compound & functional & remark & electron barrier [eV] \\
\hline
AlN(10$\bar{1}$0) contacted by ZrOs & ML-r²SCAN with HSE06 band edges & this method failed a lab check & 2.45 \\
Y2C on GaN(0001) & ML-r²SCAN with HSE06 band edges & this method failed a lab check & 0.87 \\
SiGe(110) contacted by RuSb & ML-r²SCAN with HSE06 band edges & this method failed a lab check & 0.70 \\
Si(100) contacted by V$_{3}$Pt, with interfacial Se & ML-r²SCAN with HSE06 band edges & this method failed a lab check & 0.46 \\